{"formula": "Ba2SiS4 (barium thiosilicate)", "sg": "P2_1/m", "xc": "ML-DFT-HSE06", "predicted band gap Eg [eV]": 4.03}